Machine-learning estimates, not calculations

{"compound": "bixbyite In2O3", "space_group": "Ia-3", "system": "Be atom occupying an In site paired with C replacing an In atom", "method": "estimated HSE06", "remark": "shallow levels aren't counted", "E(+1/0) − E_VBM [eV]": 1.25}
{"compound": "alpha-Al2O3", "space_group": "R-3c", "system": "F interstitial next to the S_O substitutional defect", "method": "estimated HSE06", "binding energy with the Fermi level at the conduction band's bottom [eV]": 0.43}
{"compound": "wurtzite AlN", "system": "Sc_Al substitutional defect in the first coordination shell of the Al_i defect", "method": "surrogate HSE06", "remark": "shallow levels aren't counted", "depth of the +3/+2 level below the CBM [eV]": 2.14}
{"compound": "4H-SiC", "system": "B at a Si site paired with an extra, interstitial N atom", "method": "ML-HSE06", "association energy for B_Si(-1) + N_i(0) → B_Si–N_i(-1) [eV]": 1.17}